Values estimated by a neural network for real and hypothetical materials (not calculations).

When triclinic Bi$_6$MgO$_4$(PO$_4$)$_4$ (space group No. 2) is calculated with ML-r2SCAN, the G-modulus is 40.8 GPa.
When V$_{\mathrm{S}}^{×}$ in monoclinic CaCd$_2$S$_3$ (space group No. 14) (S-rich conditions) is calculated with ML-r2SCAN+rVV10, the E$_f$ is 2.95 eV.
When Si$_{\mathrm{P}}$ in orthorhombic sodium monophosphide (space group No. 19) is calculated with ML-DD-RSH-CAM (remark: further charges may be stable), the (0/1+) defect level above the top of the valence band is 0.31 eV.
When In$_2$AsP(001) contacted by ZrNi$_2$Si$_2$ is calculated with ML-r2SCAN with HSE06 band edges (remark: this method failed a lab check), the Schottky barrier Φ$_n$ is 0.02 eV.
We ran ML-r2SCAN on monoclinic AgTaN$_2$(021) (space group No. 9) and found that its E$_{ad}$ of H using r²SCAN is -1.03 eV.
When tetragonal Th$_2$GaP (space group No. 141) is calculated with ML-r2SCAN+rVV10, the formation energy is -1.10 eV/atom.
We ran ML-r2SCAN on V$_{\mathrm{Ca}}^{×}$ in orthorhombic CaScNi$_{10}$ (space group No. 47) (Ca-rich conditions) and found that its E$_f$ is 3.79 eV.
When a-As-Se-W-Si (24 at.% Se, 14 at.% W and 10 at.% Si, balance As) is calculated with ML-r2SCAN+rVV10 (remark: a learned potential made the glass), the mass density (ρ) is 5.41 g/cc.
We ran ML-r2SCAN on AlGaAs$_2$(001) contacted by TaPt$_3$ and found that its interface energy per unit area is 0.84 J/m².
When the (001) surface of KTb2CuS4 (space group Cmcm) (from the bulk band edges) is calculated with ML-r2SCAN (remark: 4f levels left out), the valence band maximum below the vacuum level is 4.71 eV.
We ran ML-r2SCAN and HSE06 on monoclinic Bi$_2$CuO$_3$(SO$_4$) (space group No. 15) and found that its high-frequency relative permittivity is 4.11.
When monoclinic ordered VW$_{2.5}$Mo$_{2.5}$ (space group No. 12) is calculated with ML-r2SCAN, the plasma energy is 6.39 eV.
We ran ML-HSE06 on interstitial In in LiInO2 (space group R-3m) (remark: further charges may be stable) and found that its (1-/0) defect level above the top of the valence band is 3.91 eV.
When the (13-1) surface of Ba6SrMg2 (space group C2/m) is calculated with ML-RPBE, the S adsorption energy (RPBE) is -3.02 eV.
We ran ML-r2SCAN+rVV10 on trigonal Pt$_3$Po$_4$Te$_2$ (space group No. 143) and found that its G-modulus is 28.5 GPa.
When cubic Y$_2$Pd$_2$O$_7$ (space group No. 227) is calculated with ML-r2SCAN+rVV10, the G-modulus is 105 GPa.